Surrogate-model predictions for known or invented materials (not calculations)

MgTiV$_2$O$_8$ (C2/m) by ML-r²SCAN -> effective LO phonon energy ħω_LO 81 meV
Cs$_5$HI$_4$ (P4/m) by ML-r2SCAN+rVV10 shifted to the HSE06 gap -> refractive index at 589 nm 1.8
Sr$_2$AuZnSi$_2$ (Fmmm) by ML-r²SCAN -> spin-orbit-corrected formation energy per atom -0.6 eV per atom
TlH$_{12}$C$_{15}$N$_7$O$_4$ (P$\bar{1}$) by ML-r2SCAN+rVV10 shifted to the HSE06 gap -> long-wavelength birefringence 0.4